Estimates, from a fitted model

Columns: ML-estimated band gap [electron-volts]; ML-estimated atomic volume [Å³]
CaZnV2O7, 2.65 12.92
La1.6Dy0.4TeO6, 4.18 14.48
Sr3As2O8, 5.33 13.89
Cd2GaAgSe4, 1.44 26.2
Mg1.7Cd0.3Si, 0.68 21.4
Co0.93Sc0.07O, 2.80 9.82
Cd3Ag2Te4 (Ibam), 1.25 30.2
BN0.98Sb0.02, 4.98 7.76
Lu0.4Dy0.6VO4, 3.63 13.25
Sr2Ag2SnTeS4, 1.74 25.1
La4CoSe7, 1.11 25.6
Rb4MgSb2Br12, 2.36 35.3
La2.81Ba0.19Se4, 1.65 27.1
Sn0.1Ge0.9Se, 1.08 23.9
Na2ZnCl4, 5.86 24.0
Rb2NiW2S8, 1.37 25.0